Estimates for ideal, clean interfaces

We ran surrogate r2SCAN+rVV10 on a film of Cr3C(010) [Pnma] on IrO2(100) [P42/mnm] and found that its ideal work of separation is 6.07 J/m2. When a film of AlB2(10-11) [P6/mmm] on Ge2Sb2Te5(0001) [P-3m1] is calculated with surrogate r2SCAN+rVV10 (remark: this method failed a lab check: work of separation), the ideal work of separation is 0.39 J/m2. When a film of CoSn(0001) [P6/mmm] on ThSiO4(110) [I41/amd] is calculated with surrogate r2SCAN+rVV10 (remark: this method failed a lab check: work of separation), the ideal work of separation is 0.98 J/m2. When a film of BaZrO3(110) [Pm-3m] on B6P(10-11) [R-3m] is calculated with surrogate r2SCAN+rVV10, the ideal work of separation is 2.49 J/m2. When a film of TiAlN2(001) [P4/mmm] [rock salt (100)] on HfTe2(0001) [P-3m1] is calculated with surrogate r2SCAN+rVV10, the ideal work of separation is 1.16 J/m2. We ran surrogate r2SCAN+rVV10 on F-43m YPtSb(100) on F-43m LiZnN(100) and found that its ideal work of separation is 1.26 J/m2. We ran surrogate r2SCAN+rVV10 on a film of Sc2C(10-10) [P-3m1] on VTc(111) [Pm-3m] and found that its ideal work of separation is 3.29 J/m2. When a film of WTe2(001) [Pmn21] on PtCoO2(01-12) [R-3m] is calculated with surrogate r2SCAN+rVV10, the ideal work of separation is 0.73 J/m2. We ran surrogate r2SCAN+rVV10 on a film of Ag(111) [Fm-3m] on V2C(110) [Pbcn] and found that its ideal work of separation is 2.91 J/m2. When a film of WSi2(110) [I4/mmm] on NaMgF3(010) [Pnma] is calculated with surrogate r2SCAN+rVV10 (remark: this method failed a lab check: work of separation), the ideal work of separation is 0.67 J/m2. We ran surrogate r2SCAN+rVV10 on Ia-3 Ho2O3(100) on Fm-3m BaS(100) and found that its ideal work of separation is 0.8 J/m2. We ran surrogate r2SCAN+rVV10 on a film of GeTe(111) [Fm-3m] on CdSe(0001)A [P63mc] and found that its ideal work of separation is 0.51 J/m2. When a film of Ti5Te4(100) [I4/m] on Ba3SnO(111) [Pm-3m] is calculated with surrogate r2SCAN+rVV10, the ideal work of separation is 0.91 J/m2. We ran surrogate r2SCAN+rVV10 on a film of CdTe(111)A [F-43m] on KLaTe2(0001) [R-3m] and found that its ideal work of separation is 0.38 J/m2. We ran surrogate r2SCAN+rVV10 on a film of MnPt(101) [P4/mmm] on CaS(100) [Fm-3m] (remark: this method failed a lab check: work of separation) and found that its ideal work of separation is 0.92 J/m2. We ran surrogate r2SCAN+rVV10 on a film of CoSn2(100) [I4/mcm] on NbIr3(110) [Pm-3m] and found that its ideal work of separation is 3.55 J/m2. When a film of BaAgP(10-10) [P63/mmc] on CdTe(110) [F-43m] is calculated with surrogate r2SCAN+rVV10, the ideal work of separation is 0.55 J/m2. When a film of MnAl(001) [P4/mmm] on Cu6Sn5(001) [C2/c] is calculated with surrogate r2SCAN+rVV10, the ideal work of separation is 2.69 J/m2. We ran surrogate r2SCAN+rVV10 on a film of FeAl6(001) [Cmcm] on Zr5Al3C(10-10) [P63/mcm] and found that its ideal work of separation is 3.06 J/m2. We ran surrogate r2SCAN+rVV10 on a film of Ti5Si3(10-10) [P63/mcm] on Ta3Al2C(100) [P4132] and found that its ideal work of separation is 4.1 J/m2. We ran surrogate r2SCAN+rVV10 on the interface between Cu(111) and B-terminated aluminium diboride-type AlB2(0001) (remark: this method has passed no lab check, and failed one on pairs that react) and found that its ideal work of separation is 3.16 J/m2. We ran surrogate r2SCAN+rVV10 on Fm-3m Al(111) on R-3m RbErO2(10-14) (remark: this method failed a lab check: work of separation) and found that its ideal work of separation is 0.89 J/m2. We ran surrogate r2SCAN+rVV10 on Pm-3m BaMoO3(110) on C2/c YNbO4(010) (remark: this method failed a lab check: work of separation) and found that its ideal work of separation is 1.21 J/m2. We ran surrogate r2SCAN+rVV10 on a film of AuSn(0001) [P63/mmc] on NiSi(111) [Pnma] and found that its ideal work of separation is 2.47 J/m2. When P6422 TaSi2(0001) on C2/m Sc2Si2O7(010) is calculated with surrogate r2SCAN+rVV10 (remark: this method failed a lab check: work of separation), the ideal work of separation is 1.7 J/m2. When a film of TaS2(0001) [P63/mmc] on Mg(10-10) [P63/mmc] is calculated with surrogate r2SCAN+rVV10, the ideal work of separation is 1.46 J/m2. When P4/nmm TaMoN(001) on P4/mmm TiAlN2(110) [rock salt (100)] is calculated with surrogate r2SCAN+rVV10, the ideal work of separation is 3.05 J/m2. When a film of PdCu3(111) [Pm-3m] on Ti8C5(01-12) [R-3m] is calculated with surrogate r2SCAN+rVV10, the ideal work of separation is 3.09 J/m2. When a film of K3Sb(0001) [P63/mmc] on BaAl2O4(0001) [P6322] is calculated with surrogate r2SCAN+rVV10, the ideal work of separation is 0.91 J/m2. We ran surrogate r2SCAN+rVV10 on a film of NbIr3(111) [Pm-3m] on TbHg(111) [Pm-3m] and found that its ideal work of separation is 3.78 J/m2. When Fm-3m LaMg3(110) on Fm-3m Ir2P(110) is calculated with surrogate r2SCAN+rVV10, the ideal work of separation is 3.48 J/m2. We ran surrogate r2SCAN+rVV10 on Fd-3m SrPd2(111) on Pmc21 AlInN2(010) [wurtzite (10-10)] (remark: this method failed a lab check: work of separation) and found that its ideal work of separation is 2.05 J/m2.